Approximate values from a learned model for possibly hypothetical materials.

| Crystal | Theory | Unrelaxed work of separation [J/m²] |
|---|---|---|
| ZrNCl monolayer on an Ir(110) electrode | ML-r2SCAN+rVV10 | 0.64 |
| Bi2Se3 monolayer on a Co(0001) electrode | ML-r2SCAN+rVV10 | 1.94 |
| GeS monolayer on a V(110) electrode | ML-r2SCAN+rVV10 | 5.25 |
| monolayer BiOBr on VSe2 | ML-r2SCAN+rVV10 | 0.24 |
| monolayer MoSi2N4 on Ti3C2Cl2 | ML-r2SCAN+rVV10 | 0.29 |
| SnSe monolayer on a Co(0001) electrode | ML-r2SCAN+rVV10 | 2.30 |
| SnSe2 monolayer on a TiSe2 electrode | ML-r2SCAN+rVV10 | 0.24 |
| BiOI monolayer on an Ir(100) electrode | ML-r2SCAN+rVV10 | 0.97 |